Estimated by a model fitted to DFT

estimated r²SCAN+rVV10 gives NiSb(10$\bar{1}$1) [P6$_3$/mmc]/Mo$_3$B$_2$(100) [P4/mbm] a work of separation of 4.05 J/m².

estimated r²SCAN+rVV10 predicts that La(0001) [P6$_3$/mmc]/ErMg(100) [Pm$\bar{3}$m] has a work of separation of 1.94 J/m².

estimated r²SCAN+rVV10 gives P63/mmc La(0001) on C2/m NbTe2(20-1) a work of separation of 2.12 J/m².

estimated r²SCAN+rVV10 gives Pd(100) [Fm$\bar{3}$m]/LaCd(100) [Pm$\bar{3}$m] a work of separation of 4.46 J/m².

estimated r²SCAN+rVV10 predicts that CoSn$_2$(101) [I4/mcm]/ZnCN$_2$(110) [I$\bar{4}$2d] (remark: this method failed a lab check: work of separation) has a work of separation of 0.47 J/m².

estimated r²SCAN+rVV10 predicts that SrTl(111) [Pm$\bar{3}$m]/Al(111) [Fm$\bar{3}$m] has a work of separation of 1.4 J/m².

estimated r²SCAN+rVV10 predicts that YP(100) [Fm$\bar{3}$m]/HoMg(100) [Pm$\bar{3}$m] has a work of separation of 1.63 J/m².

estimated r²SCAN+rVV10 predicts that TiSi$_2$(010) [Cmcm]/TaSi$_2$(10$\bar{1}$1) [P6$_4$22] has a work of separation of 3.56 J/m².

estimated r²SCAN+rVV10 gives TaB$_2$(10$\bar{1}$1) [P6/mmm]/TiTc(110) [Pm$\bar{3}$m] a work of separation of 4.76 J/m².

estimated r²SCAN+rVV10 predicts that P4/mmm Sr2Nb5O9(001) on Pm-3m TbZn(110) has a work of separation of 2.03 J/m².

estimated r²SCAN+rVV10 gives a Cu(111)/quartz-type GeO$_2$(0001) stack (remark: this method failed a lab check: a work of adhesion's change between two substrates) a work of separation of 0.37 J/m².

estimated r²SCAN+rVV10 gives LaBi(100) [Fm$\bar{3}$m]/Ba$_3$P$_{14}$(010) [P2$_1$/c] (remark: this method failed a lab check: work of separation) a work of separation of 0.54 J/m².

estimated r²SCAN+rVV10 predicts that Y$_3$TaO$_7$(100) [C222$_1$]/BaZnF$_4$(010) [Cmc2$_1$] has a work of separation of 1.16 J/m².

estimated r²SCAN+rVV10 gives CrB$_4$(001) [Pnnm]/Ta(111) [Im$\bar{3}$m] a work of separation of 5.01 J/m².

estimated r²SCAN+rVV10 predicts that ZrRh$_3$(111) [Pm$\bar{3}$m]/MgB$_9$N(0001) [R$\bar{3}$m] (remark: this method failed a lab check: work of separation) has a work of separation of 5.42 J/m².

estimated r²SCAN+rVV10 gives TiSb$_2$(101) [I4/mcm]/TaAs$_2$(20$\bar{1}$) [C2/m] a work of separation of 1.81 J/m².